# Values estimated by a neural network for real and hypothetical materials (not simulated directly)

We ran an ML model of a dielectric-dependent hybrid + spin-orbit coupling on PbHf0.75Sn0.25O3/BiLuO3 on La0.5Bi0.5Al0.75Sc0.25O3(001) (remark: this method failed a lab check) and found that its valence-band offset (PbHf₀.₇₅Sn₀.₂₅O₃ minus BiLuO₃) is -0.41 eV.
When the K₀.₅Ag₀.₅NbO₃/Ba₀.₅Sr₀.₅TiO₃ interface, pseudomorphic on Ba₀.₅Pb₀.₅Sn₀.₅Ti₀.₅O₃(001) is calculated with an ML model of a dielectric-dependent hybrid + spin-orbit coupling (remark: this method failed a lab check), the valence-band offset (K₀.₅Ag₀.₅NbO₃ minus Ba₀.₅Sr₀.₅TiO₃) is 0.04 eV.
We ran an ML model of a dielectric-dependent hybrid + spin-orbit coupling on the LaScO₃/Sr₀.₅Pb₀.₅TiO₃ interface, pseudomorphic on KNbO₃(001) (remark: this method failed a lab check) and found that its valence-band offset (LaScO₃ minus Sr₀.₅Pb₀.₅TiO₃) is -0.95 eV.
When the Ca₀.₅Pb₀.₅TiO₃/KNbO₃ interface, pseudomorphic on Ba₀.₅Pb₀.₅TiO₃(001) is calculated with an ML model of a dielectric-dependent hybrid + spin-orbit coupling (remark: this method failed a lab check), the valence-band offset (Ca₀.₅Pb₀.₅TiO₃ minus KNbO₃) is 1.18 eV.
We ran an ML model of a dielectric-dependent hybrid + spin-orbit coupling on β-Al0.75In0.25GaO3/β-Al0.5Ga1.5O3 on β-Al0.5In0.25Ga1.25O3(−201) (remark: this method failed a lab check) and found that its valence-band offset (β-Al₀.₇₅In₀.₂₅GaO₃ minus β-Al₀.₅Ga₁.₅O₃) is 0.05 eV.
When the β-(Al₀.₇₅In₀.₂₅)₂O₃/β-(Al₀.₃₇₅Ga₀.₆₂₅)₂O₃ interface, pseudomorphic on β-Ga₂O₃(001) is calculated with an ML model of a dielectric-dependent hybrid + spin-orbit coupling (remark: this method failed a lab check), the valence-band offset (β-Al₁.₅In₀.₅O₃ minus β-Al₀.₇₅Ga₁.₂₅O₃) is -0.22 eV.
When the K₀.₅Ag₀.₅NbO₃/AgNbO₃ interface, pseudomorphic on La₀.₅Bi₀.₅Ga₀.₇₅In₀.₂₅O₃(001) is calculated with an ML model of a dielectric-dependent hybrid + spin-orbit coupling (remark: this method failed a lab check), the valence-band offset (K₀.₅Ag₀.₅NbO₃ minus AgNbO₃) is -0.39 eV.
We ran an ML model of a dielectric-dependent hybrid + spin-orbit coupling on the Ba₀.₅Pb₀.₅Zr₀.₂₅Ti₀.₇₅O₃/AgTaO₃ interface, pseudomorphic on BaTiO₃(001) (remark: this method failed a lab check) and found that its valence-band offset (Ba₀.₅Pb₀.₅Zr₀.₂₅Ti₀.₇₅O₃ minus AgTaO₃) is 0.16 eV.
When the SrZrO₃/PbZr₀.₂₅Ti₀.₇₅O₃ interface, pseudomorphic on SrZr₀.₅Sn₀.₅O₃(001) is calculated with an ML model of a dielectric-dependent hybrid + spin-orbit coupling (remark: this method failed a lab check), the valence-band offset (SrZrO₃ minus PbZr₀.₂₅Ti₀.₇₅O₃) is -1.46 eV.
We ran an ML model of a dielectric-dependent hybrid + spin-orbit coupling on the NaSbO₃/La₀.₅Y₀.₅LuO₃ interface, pseudomorphic on LSAT(001) (remark: this method failed a lab check) and found that its valence-band offset (NaSbO₃ minus La₀.₅Y₀.₅LuO₃) is -1.46 eV.
When the LaAl₀.₂₅Sc₀.₇₅O₃/BaSnO₃ interface, pseudomorphic on K₀.₅Ag₀.₅TaO₃(001) is calculated with an ML model of a dielectric-dependent hybrid + spin-orbit coupling (remark: this method failed a lab check), the valence-band offset (LaAl₀.₂₅Sc₀.₇₅O₃ minus BaSnO₃) is 0.70 eV.
We ran an ML model of a dielectric-dependent hybrid + spin-orbit coupling on PbHf0.25Sn0.75O3/CaHfO3 on PrScO3(001) (remark: this method failed a lab check) and found that its valence-band offset (PbHf₀.₂₅Sn₀.₇₅O₃ minus CaHfO₃) is 0.87 eV.
We ran an ML model of a dielectric-dependent hybrid + spin-orbit coupling on the β-(Al₀.₂₅Ga₀.₇₅)₂O₃/β-(In₀.₂₅Ga₀.₇₅)₂O₃ interface, pseudomorphic on β-Al₁.₅In₀.₂₅Ga₀.₂₅O₃(001) (remark: this method failed a lab check) and found that its valence-band offset (β-Al₀.₅Ga₁.₅O₃ minus β-In₀.₅Ga₁.₅O₃) is -0.19 eV.
When the BiAl₀.₂₅Sc₀.₇₅O₃/SrZrO₃ interface, pseudomorphic on Ba₀.₅Pb₀.₅Sn₀.₅Ti₀.₅O₃(001) is calculated with an ML model of a dielectric-dependent hybrid + spin-orbit coupling (remark: this method failed a lab check), the valence-band offset (BiAl₀.₂₅Sc₀.₇₅O₃ minus SrZrO₃) is 1.20 eV.
We ran an ML model of a dielectric-dependent hybrid + spin-orbit coupling on the NaSbO₃/LaGa₀.₇₅Sc₀.₂₅O₃ interface, pseudomorphic on LaGa₀.₇₅Sc₀.₂₅O₃(001) (remark: this method failed a lab check) and found that its valence-band offset (NaSbO₃ minus LaGa₀.₇₅Sc₀.₂₅O₃) is -0.71 eV.
When the PbZr₀.₇₅Ti₀.₂₅O₃/SrZr₀.₇₅Ti₀.₂₅O₃ interface, pseudomorphic on Sr₀.₅Pb₀.₅HfO₃(001) is calculated with an ML model of a dielectric-dependent hybrid + spin-orbit coupling (remark: this method failed a lab check), the valence-band offset (PbZr₀.₇₅Ti₀.₂₅O₃ minus SrZr₀.₇₅Ti₀.₂₅O₃) is 1.06 eV.